Properties predicted by machine learning (not first-principles results):

Calculations on Ag9Te2Pt9Au8 (No. 140) with ML-PBEsol yield a phonon-limited resistivity at 300 K of 12.0 μΩ cm.